Values estimated by a neural network.

Crystal  Symmetry  Case  Functional  Remark  Result
CaTaO3  Pnma, #62  -  ML-r2SCAN  -  ε2 at 5 eV excluding the intraband (Drude) term 1.1
Ho3Ta13SeO40  P-6m2, #187  -  ML-HSE06  4f levels left out  estimated lowest direct bandgap including spin-orbit interaction 4.2 eV
Ag32Pd3Pt8Au  Amm2  -  ML-r2SCAN  -  reflectance at a wavelength of 650 nm 67 %
CoTi2VN4  P1, #1  -  ML-r2SCAN  -  spin polarization ratio at the Fermi energy (absolute value) 2 %
Nb2RuIr  P4/mmm, #123  -  ML-r2SCAN  -  lowest Drude plasma frequency 6.8 eV
Ca2Sn(001) contacted by Ag(100)  -  -  ML-r2SCAN+rVV10 with HSE06 band edges  this method failed a lab check  barrier height ΦBp -0.1 eV
YNiSb(110) contacted by Zr5Al3C(10-10)  -  -  ML-r2SCAN+rVV10 with HSE06 band edges  this method failed a lab check  barrier height ΦBp 0.3 eV
MgLa2S2F4  I4/mmm, #139  -  ML-r2SCAN  -  atomization energy per atom 5.6 eV per atom
Cu2RhTe2  Ibam, #72  -  ML-r2SCAN  -  hyperbolic bandwidth 0.00 eV
Ti3InSb2(PO4)6  R3, #146  -  ML-r2SCAN+U  -  estimated hydrostatic deformation potential of the lowest direct gap (dE/d ln V) 0.1 eV
Sb3O2I  Immm, #71  -  ML-r2SCAN  -  interband ε2 averaged over 800–2500 nm 10
U3MoCl3  Pnma, #62  -  ML-r2SCAN+rVV10  -  product of resistivity and mean free path 84 ×10⁻¹⁶ Ω m²
Ba2SeF2(103) surface  I4/mmm, #139  from the bulk band edges  ML-HSE06  -  electron affinity (EA) 0.8 eV
amorphous Hf0.31Al0.28Zr0.23Si0.18O1.376N0.323  -  -  ML-r2SCAN+rVV10  a learned potential made the glass  average cation CN 5.3
CuBe2AlS4  I-4  -  ML-r2SCAN  -  bulk modulus (K) 95 GPa
C15H14FPO4  Pc  -  ML-r2SCAN+rVV10 shifted to the HSE06 gap  -  Abbe number Vd 23